ML estimates for possibly hypothetical materials (not simulated directly)

LaY3Sc4O12 (Pm, no. 6); ML-HSE06, on the structure from r2SCAN; optical dielectric constant 4.15
La11AgNb3ReO28 (P1, no. 1); ML-r2SCAN meta-GGA; electronic part of the relative permittivity at the r²SCAN level 4.64